Estimated by a model fitted to DFT

We ran ML-predicted r²SCAN+rVV10 on CdTe(111)B deposited on Mg3Sb2(10-11) and found that its work of separation is 0.79 J/m².

When Ni(100) deposited on Rh(111) is calculated with ML-predicted r²SCAN+rVV10, the work of separation is 4.64 J/m².

We ran ML-predicted r²SCAN+rVV10 on Y2BiO2(101) deposited on Ru(0001) and found that its work of separation is 1.93 J/m².

When P6/mmm YCu5(11-21) on I4/mmm TiH2(101) is calculated with ML-predicted r²SCAN+rVV10, the work of separation is 2.21 J/m².

We ran ML-predicted r²SCAN+rVV10 on InOF(011) deposited on ThSiO4(110) and found that its work of separation is 1.46 J/m².

We ran ML-predicted r²SCAN+rVV10 on P42/mnm IrO2(100) on I4/mmm TaNi2(112) and found that its work of separation is 4.9 J/m².

When Ta2N(10-10) deposited on Mg(10-10) is calculated with ML-predicted r²SCAN+rVV10, the work of separation is 2.71 J/m².

We ran ML-predicted r²SCAN+rVV10 on TiSi2(021) [Cmcm] deposited on YGa2(0001) and found that its work of separation is 2.65 J/m².

We ran ML-predicted r²SCAN+rVV10 on NbP(001) deposited on Ta2B(101) and found that its work of separation is 4.67 J/m².

When Pm-3n W(100) on Fm-3m NbN(100) is calculated with ML-predicted r²SCAN+rVV10, the work of separation is 3.64 J/m².

We ran ML-predicted r²SCAN+rVV10 on CoPt(101) deposited on Ag3Sn(001) and found that its work of separation is 2.56 J/m².

When Zr3Te(101) deposited on tetragonal GeO2(110) is calculated with ML-predicted r²SCAN+rVV10 (remark: this method failed a lab check: work of separation), the work of separation is 2.16 J/m².